{"compound": "two-layer MnP2S6 slab", "method": "ML-r2SCAN+rVV10", "remark": "this method failed a lab check", "work of separation [J/m²]": 0.250}